Machine-learning estimates, not calculations

- diamond-cubic Ge (Fd-3m), F on Ge's site next to a vacancy of Ge: ML-HSE E_bind (p-type limit, E_F = E_v, isolated defects minus complex) 2.77 eV
- ZrO2 (P21/c), Se migration by the vacancy mechanism, monoclinic, on O's site, paired with a vacancy of O, charge +2: ML-estimated r²SCAN migration barrier 2.47 eV